- C4H2CsPa3O4 [P21/c]: ML-r²SCAN+rVV10 band gap pressure coefficient -4 meV/GPa
- Ag2ScLaB2 [P-3m1]: ML-DFT-r2SCAN solar absorptance of an opaque sample 44 %
- Eu3Al3Si2H3C [P21/c]: ML-DFT-r2SCAN elastic constant C13 30 GPa
- PtMgSi [P-62m]: ML-DFT-r2SCAN optical dielectric constant (imaginary part, 633 nm) 17
- MoCoK2O6 [C2221], 300 K: ML-r²SCAN+U v_median of heat-carrying phonons 2.2 km s⁻¹
- LaThPd2Pt2S8 [P3m1]: ML-r²SCAN+rVV10 net spin moment 0.00 μ_B/atom
- TlSF5 [Pnma]: ML-r²SCAN shifted to the HSE06 gap E_onset (direct absorption, α = 10/μm) 6.2 eV
- Au4RhNiCa16 [Cm]: ML-DFT-r2SCAN interband ε2 at 5 eV 3.1
- Ga2Zr6CS3 [C2/m]: ML-DFT-r2SCAN worst-axis ρ0λ 41 ×10⁻¹⁶ Ω m²
- Au8Ca3 [Immm]: ML-DFT-r2SCAN smallest principal Drude plasma energy ħω_p 3.9 eV
- IrCu5Bi6 [Cmmm]: ML-DFT-r2SCAN −Re(ε)/Im(ε) at a wavelength of 633 nm 0.3
- V2Co2SrO8 [R-3]: ML-r²SCAN+U θD 434 K
- Bi4Li5Sb [I4/mmm]: ML-r²SCAN+rVV10 ħω_p,min 3.8 eV
- CuNbO3(110) [C2/m]/CdTe(110) [F-43m] junction, coincidence cell 2: ML-r²SCAN+rVV10 interfacial dipole shift 0.5 eV
- MnTbGe [P63mc]: ML-DFT-r2SCAN (remark: probably metallic, and in good metals electrons carry most of the heat) minimum lattice contribution to the thermal conductivity 0.72 W/m·K
- PtNiBaO3 [C2/m]: ML-DFT-r2SCAN negative ratio of transverse to axial strain 0.35
- Sr2Bi2S5 [P-3m1]: ML-r²SCAN+rVV10 phonon contribution to the Helmholtz free energy (T = 1000 K) -425 meV/atom
- CaSrPoO3 [Cmce]: ML-r²SCAN shifted to the HSE06 gap refractive index n (λ = 589 nm) 2.5
- In2Ni2Sc [P-3m1]: ML-r²SCAN+rVV10 product of resistivity and electron mean free path along the most favourable axis 14 ×10⁻¹⁶ Ω m²
- BeFe2GeTe4 [I-42m]: ML-r²SCAN+rVV10 Young's modulus (Y) 64 GPa
- Mg2Ta4Fe5B4Ru5 [P4/nmm]: ML-DFT-r2SCAN interband ε2 at 3 eV 23
- AlPt2ScCa [I-4m2]: ML-DFT-r2SCAN largest principal plasma frequency 4.5 eV
- BiTiY4SbAsN2 [P4mm]: ML-DFT-r2SCAN elastic constant C12 64 GPa
- BaW2O9Te [Pnma]: ML-DFT-r2SCAN SOC-corrected formation energy -2.3 eV atom⁻¹
- BiCo2Ti [P3]: ML-r²SCAN+rVV10 net spin moment 0.51 μ_B/atom
- Hg3(OH)2F4 [P21/c]: ML-DFT-r2SCAN elastic constant C12 45 GPa
- NGaO3 [P63cm], 300 K: ML-DFT-r2SCAN heat-capacity-weighted mean anharmonic linewidth relative to frequency (%) 4.3
- MnNi5 [P-62m]: ML-DFT-r2SCAN lightness (L*) 83
- N8H6BrI [P1]: ML-r²SCAN+rVV10 SOC-corrected formation energy 0.0 eV atom⁻¹
- SnLa2O4 [Cmce]: ML-r²SCAN+rVV10 estimated slope of Eg versus the natural logarithm of volume 4.9 eV
- ordered SrIn0.25Ga0.75 [Pmm2]: ML-DFT-r2SCAN (remark: probably metallic, and in good metals electrons carry most of the heat) minimum lattice contribution to the thermal conductivity 0.42 W/m·K
- ordered BaSe0.5Te0.5 [P4/nmm]: ML-DFT-HSE06 normal-incidence reflectivity from ε∞ 0.14